Surrogate-model predictions

* P21/m Pt6Si5(001) on Cmcm CaTi2O4(010): estimated r2SCAN+rVV10 work of separation 2.27 J/m²
* hexagonal ZrB$_2$(10-11) on a SnSe(100) [Pnma] substrate: estimated r2SCAN+rVV10 (remark: this method failed a lab check: work of separation) work of separation 1.34 J/m²
* cubic NdB$_6$(111) on a tetragonal YPO$_4$(110) substrate: estimated r2SCAN+rVV10 (remark: this method failed a lab check: work of separation) work of separation 1.1 J/m²
* hexagonal Re(10-11) on a wolframite-type NiWO$_4$(120) substrate: estimated r2SCAN+rVV10 (remark: this method failed a lab check: work of separation) work of separation 2.28 J/m²
* cubic BaF$_2$(111) on an ε-GaSe(0001) substrate: estimated r2SCAN+rVV10 work of separation 0.22 J/m²
* monoclinic Cu$_2$SiS$_3$(010) on a B1 KI(110) substrate: estimated r2SCAN+rVV10 work of separation 0.41 J/m²
* tetragonal MoSi$_2$(110) on a C15 LuIr$_2$(111) substrate: estimated r2SCAN+rVV10 work of separation 4.57 J/m²
* tetragonal CuAl$_2$(211) on a rhombohedral B$_{13}$C$_2$(0001) substrate: estimated r2SCAN+rVV10 work of separation 3.29 J/m²
* trigonal TiSe$_2$(0001) on a rutile IrO$_2$(110) substrate: estimated r2SCAN+rVV10 work of separation 0.89 J/m²
* fcc Pt(100) on a tetragonal TaMoN(001) substrate: estimated r2SCAN+rVV10 work of separation 3.27 J/m²
* Fm-3m ScSb(100) on Cmcm DyCl3(001): estimated r2SCAN+rVV10 (remark: this method failed a lab check: work of separation) work of separation 0.27 J/m²
* Fm-3m Ag(100) on P213 FeSi(100): estimated r2SCAN+rVV10 (remark: this method failed a lab check: work of separation) work of separation 2.42 J/m²